Estimates, from a fitted model

# ML-estimated total thermal conductivity [W/(m K)]; ML-estimated melting point [kelvins]; ML-estimated formation enthalpy [eV/atom]; ML-estimated volume per atom [Å³]
Ca₃Ge₃Mo₂O₁₂ | 4.41 1753 -2.48 12.24
potassium erbium double tungstate | 2.92 1574 -2.71 13.02
Rh₀.₀₉₁Ir₀.₈₁₉Se₂ (Pa-3) | 3.70 1480 -0.41 18.94
InO₃P | 4.85 1096 -2.08 14.61
Eu₂Ge₂O₁₃W₂ | 3.61 1584 -2.57 12.62
NaGa₀.₈Mn₀.₂Se₂ | 1.16 979 -1.01 25.5
Cl₆Cs₄Mn (R-3c) | 0.65 840 -2.14 34.9
AgSc₀.₉₂Sn₁.₀₈S₄ | 1.20 1291 -0.99 21.8
Ge₄SnV₄ | 2.78 1419 -0.24 15.46
BaGeS₆Sc₂ | 1.26 1492 -1.74 22.8
K2Ge2.3Sn0.7As3 (Pnnm) | 1.50 882 -0.35 27.9
MnSbTi (F-43m) | 9.1 1564 -0.42 18.00
CeTeAs | 1.46 1777 -1.40 27.3
RbMn2Br5 | 0.88 821 -1.42 31.7
Gd2.96Fe5Pb0.04O12 (Ia-3d) | 4.67 1872 -2.53 12.10
Ba₅Sb₂.₉₄Ir₀.₀₆ | 0.68 1566 -1.12 41.9